Estimates for ideal, clean interfaces

Compound, Functional, Remark, Result
F-43m BP(111)B on R-3m RbLaO2(0001), ML-estimated r2SCAN+rVV10, -, separation work 0.6 J/m^2
LiC(011) covered by Ti2Se(100), ML-estimated r2SCAN+rVV10, this method failed a lab check: work of separation, separation work 1.4 J/m^2
Ni2B(110) covered by Nb3Ge(111), ML-estimated r2SCAN+rVV10, -, separation work 5.3 J/m^2
HoMg(100) covered by ScB12(100), ML-estimated r2SCAN+rVV10, -, separation work 4.2 J/m^2
ZnAl2O4(110) covered by ZnSnP2(110), ML-estimated r2SCAN+rVV10, -, separation work 1.1 J/m^2
Zr(0001) on MoSi2(001) (molybdenum disilicide structure), ML-estimated r2SCAN+rVV10, "this method has passed no lab check, and failed one on pairs that react", ideal work of separation (W_sep) 4.2 J/m^2
Fm-3m YB12(111) on P-3m1 Ta2C(0001), ML-estimated r2SCAN+rVV10, -, separation work 8.2 J/m^2
Nb3Si(100) covered by Mo(100), ML-estimated r2SCAN+rVV10, -, separation work 4.7 J/m^2
CdP2(100) covered by Os(10-11), ML-estimated r2SCAN+rVV10, this method failed a lab check: work of separation, separation work 2.7 J/m^2
P-3m1 NiTe2(0001) on Immm CsS(010), ML-estimated r2SCAN+rVV10, this method failed a lab check: work of separation, separation work 0.3 J/m^2
Al(111)/Si3N4(10−10) (α-silicon nitride type) interface, ML-estimated r2SCAN+rVV10, this method failed its lab check, ideal work of separation (W_sep) 2.6 J/m^2
BaPdS2(010) covered by ScAl3C3(0001), ML-estimated r2SCAN+rVV10, -, separation work 2 J/m^2
NiGe(011) covered by Ti(0001), ML-estimated r2SCAN+rVV10, -, separation work 3.8 J/m^2
Pm(0001) covered by Mo3Si(100), ML-estimated r2SCAN+rVV10, -, separation work 3.1 J/m^2
RbCl(110) covered by RbF(100), ML-estimated r2SCAN+rVV10, -, separation work 0.2 J/m^2
LaP(100) covered by AlGaN2(010) [wurtzite (10-10)], ML-estimated r2SCAN+rVV10, -, separation work 1.2 J/m^2